These calculated values have been blurred a little, so none is exact

{"compound": "tetragonal hafnium silicate", "space_group": "I41/amd, no. 141", "system": "Ta hopping between interstitial positions, zircon-type, +5 charge state", "method": "approximate DFT-r2SCAN", "E_mig along [0 0 1] [eV]": 0.77}
{"compound": "tetragonal titanium dioxide", "space_group": "I41/amd, no. 141", "system": "S hopping between interstitial positions, anatase, +2 charge state", "method": "approximate DFT-r2SCAN", "3D migration barrier [eV]": 1.02}
{"compound": "In2O3", "space_group": "Ia-3", "system": "Li migration by the interstitial mechanism, bixbyite, charge +1", "method": "approximate DFT-HSE06", "3D migration barrier [eV]": 0}
{"compound": "ZnO", "space_group": "P63mc", "system": "Ru migration by the interstitial mechanism, wurtzite, charge +3, unpaired electrons: 1", "method": "approximate DFT-r2SCAN", "remark": "The search reached its limit of time before it had tried every likely hop, so a lower path is likelier than usual", "3D migration barrier [eV]": 1.57}
{"compound": "cubic tantalum", "space_group": "Im-3m, no. 229", "system": "vacancy-assisted diffusion of substitutional Ni on Ta sites, bcc", "method": "approximate DFT-r2SCAN", "3D migration barrier [eV]": 1.36}
{"compound": "cubic YAG", "space_group": "Ia-3d, no. 230", "system": "Sn hopping between interstitial positions, garnet, +4 charge state", "method": "approximate DFT-r2SCAN", "remark": "r2SCAN's barrier changed by -0.30 eV from the smaller supercell to the larger, so it may not be converged in the cell's size; In r2SCAN a form with the displaced host atom further from the guest, or the host further rearranged, lies up to 0.2 eV below the lowest compact form", "3D migration barrier [eV]": 2.35}
{"compound": "BAs", "space_group": "F-43m", "system": "Mo migration by the interstitial mechanism, zinc-blende, charge +1, unpaired electrons: 1", "method": "approximate DFT-r2SCAN", "remark": "If the spin changes on the way, to 3 unpaired electrons, the barrier in r2SCAN could be as low as 3.10 eV; If the spin changes on the way, to 3 unpaired electrons, the barrier in HSE06 could be as low as 3.05 eV", "3D migration barrier [eV]": 3.18}
{"compound": "aluminum nitride", "system": "Na hopping between interstitial positions, +1 charge state", "method": "approximate DFT-r2SCAN", "remark": "r2SCAN's barrier changed by +0.40 eV from the smaller supercell to the larger, so it may not be converged in the cell's size", "migration energy barrier Em parallel to the (0 0 1) plane [eV]": 1.73}
{"compound": "monoclinic hafnium oxide", "space_group": "P21/c, no. 14", "system": "H hopping between interstitial positions, monoclinic, +1 charge state", "method": "approximate DFT-r2SCAN", "migration energy barrier Em parallel to the (1 0 0) plane [eV]": 0.41}
{"compound": "gallium arsenide", "system": "N hopping between interstitial positions, neutral, unpaired electrons: 1", "method": "approximate DFT-HSE06", "3D migration barrier [eV]": 1.46}
{"compound": "ZrO2", "space_group": "P21/c", "system": "Ga migration by the interstitial mechanism, monoclinic, charge +3", "method": "approximate DFT-r2SCAN", "migration energy barrier Em parallel to the (1 0 0) plane [eV]": 2.54}
{"compound": "trigonal germanium dioxide", "space_group": "P3121, no. 152", "system": "Mn hopping between interstitial positions, α-quartz, +2 charge state, unpaired electrons: 5", "method": "approximate DFT-HSE06", "E_mig along [0 0 1] [eV]": 0.04}
{"compound": "cubic calcium fluoride", "space_group": "Fm-3m, no. 225", "system": "Ge hopping between interstitial positions, fluorite-type, neutral", "method": "approximate DFT-r2SCAN", "3D migration barrier [eV]": 1.39}
{"compound": "rhombohedral yttrium oxyfluoride", "space_group": "R-3m, no. 166", "system": "Ta hopping between interstitial positions, rhombohedral, +2 charge state, unpaired electrons: 1", "method": "approximate DFT-r2SCAN", "remark": "In r2SCAN the search met a form with two or more host atoms on other elements' sites, 2.2 eV under the path's top", "migration energy barrier Em parallel to the (0 0 1) plane [eV]": 4.63}
{"compound": "zinc telluride", "system": "vacancy-assisted diffusion of substitutional Be on Zn sites, -2 charge state", "method": "approximate DFT-HSE06", "3D migration barrier [eV]": 1.79}
{"compound": "hexagonal silicon nitride", "space_group": "P63/m, no. 176", "system": "Mg hopping between interstitial positions, β-phase, +2 charge state", "method": "approximate DFT-r2SCAN", "E_mig along [0 0 1] [eV]": 0.13}
{"compound": "LiTaO3", "space_group": "R3c", "system": "F migration by the interstitial mechanism, rhombohedral, charge +1", "method": "approximate DFT-HSE06", "remark": "The r2SCAN search in 80 sites also met a path whose top is at only about 2.2 eV; At the highest saddle the closed shell isn't the lowest electronic state", "3D migration barrier [eV]": 3.36}
{"compound": "Ga2O3", "space_group": "C2/m", "system": "S migration by the vacancy mechanism, β-phase, on O's site, paired with a vacancy of O, charge +2", "method": "approximate DFT-r2SCAN", "E_mig along [0 1 0] [eV]": 2.29}
{"compound": "Sc2O3", "space_group": "Ia-3", "system": "As migration by the interstitial mechanism, bixbyite, charge +5", "method": "approximate DFT-HSE06", "remark": "r2SCAN's barrier changed by -0.57 eV from the smaller supercell to the larger, so it may not be converged in the cell's size", "3D migration barrier [eV]": 1.55}
{"compound": "cubic silicon carbide", "space_group": "F-43m, no. 216", "system": "vacancy-assisted diffusion of substitutional Bi on Si sites, 3C, -1 charge state, unpaired electrons: 2", "method": "approximate DFT-HSE06", "remark": "The final single points moved r2SCAN's barrier by +0.19 eV, so it depends on the k-points, or on which electronic state a run finds; At the lowest form or the saddle a carrier is only weakly bound, and spreads over much of the supercell; In HSE06 the form with 0 unpaired electrons is 0.09 eV lower, and its own barrier is 4.93 eV", "3D migration barrier [eV]": 4.05}
{"compound": "aluminum", "system": "vacancy-assisted diffusion of substitutional Sn on Al sites", "method": "approximate DFT-r2SCAN", "3D migration barrier [eV]": 0.64}
{"compound": "aluminum arsenide", "system": "vacancy-assisted diffusion of substitutional S on As sites, +2 charge state", "method": "approximate DFT-r2SCAN", "remark": "The guest and the vacancy have formal charges of one sign, so they may repel, and be kept together only by the definition", "3D migration barrier [eV]": 2.16}
{"compound": "iridium", "system": "F hopping between interstitial positions", "method": "approximate DFT-r2SCAN", "3D migration barrier [eV]": 1.25}
{"compound": "ZrSiO4", "space_group": "I41/amd", "system": "In migration by the interstitial mechanism, zircon-type, charge +1", "method": "approximate DFT-HSE06", "E_mig along [0 0 1] [eV]": 0.03}